| formula | space group | method | remark | result |
|---|---|---|---|---|
| Sn (100)/PbF2 (111) stack | - | ML-r2SCAN+rVV10 | this method failed a lab check | work of separation 0.38 J/m² |
| CaScLiTe3 | Cmc2_1 | ML-r2SCAN+rVV10 | - | shear modulus 20.8 GPa |